compound, space group, system, method, remark, result
PbLa₂O₄, Pnma, -, ML-DFT-r2SCAN, -, average linear thermal expansivity at T = 300 K 10.3 ppm/°C
CaSO₄, Pmn2₁, -, ML-DFT-HSE06, -, estimated band gap 7.99 eV
Ba₂LaYPd₄, Pmm2, (001) surface, an ML model of the study of adsorption in HSE06 (starting from r2SCAN's structures), -, energy of adsorption of OH from the Heyd–Scuseria–Ernzerhof (HSE06) functional -1.43 eV
ZnPAs₂O₇, P2₁/c, -, ML-DFT-HSE06, -, estimated band gap 5.10 eV
BaSb2Al2O7, P21/m, -, ML-DFT-r2SCAN, -, E_f -2.54 eV atom⁻¹
K₃ScP₂, Ibam, -, ML-r2SCAN+rVV10, -, bulk modulus B 24.0 GPa
La4BiTe3, Cmmm, -, ML-r2SCAN+rVV10, -, estimated band gap 0.00 eV
Y3Bi5O8I8, Cmm2, -, ML-r2SCAN+rVV10, -, E_f -1.84 eV atom⁻¹
Zr₃RhGa₃, Cmcm, (010) surface, ML-DFT-r2SCAN, -, work function Φ 3.58 eV
TiVNi6, P-4m2, -, ML-DFT-r2SCAN, -, Drude plasma frequency 2.87 eV
Ho₂Zn₅FeSb₄Pd₄, P3m1, "pair of Sb_Pd and Pd_Sb antisite defects, charge: 0", ML-DFT-r2SCAN, -, swap energy ΔE_swap for two nearby atoms 1.46 eV
"Cd₀.₆₂₅Zn₀.₃₇₅Se/AlSb₀.₆₂₅As₀.₃₇₅ heterojunction, pseudomorphic on InP(001)", -, -, ML-HSE06 + SOC, this method failed a lab check, conduction-band edge of AlAs₀.₃₇₅Sb₀.₆₂₅ above that of Zn₀.₃₇₅Cd₀.₆₂₅Se 0.90 eV